LaTaN2 [Pnma] by ML-DFT-r2SCAN → energy of formation -1.49 eV per atom